Properties predicted by machine learning for possibly hypothetical materials (not calculations)

With ML-HSE, we obtain for Sr2In2TeO8 (P-1) a sub-gap reflectivity R of 0.087.
Calculations on BaCuVTe3 (Cmcm, no. 63) with ML-r2SCAN+rVV10 yield a R at λ = 633 nm of 30.1 %.
With ML-r²SCAN, we obtain for ZrPtAg5 (P4/mmm, no. 123) an interband part of Im ε(ω) at a photon energy of 1 eV of 27.8.
Calculations on the Mo(110)–BAs(110) interface with ML-r2SCAN+rVV10 (remark: this method failed a lab check) yield a W_adh (upper limit 2 × metal surface energy) of 3.13 J/m2.
With ML-r²SCAN, we obtain for La3Ni4As4 (Immm, no. 71) an interband part of Im ε(ω) at a photon energy of 0.75 eV of 29.2.
Calculations on Mg11Ti3Pd2Au16 (I4/mmm) with ML-r²SCAN yield a Debye temperature θD of 233 K.
Calculations on YMgTaAu (F-43m, no. 216) with ML-r²SCAN yield an interband part of Im ε(ω) at a photon energy of 1.25 eV of 30.0.
Calculations on Ba17Ge2B2Ru2Rh8 (P-31c, no. 163) with ML-r²SCAN yield an interband part of Im ε(ω) at a photon energy of 2 eV of 13.9.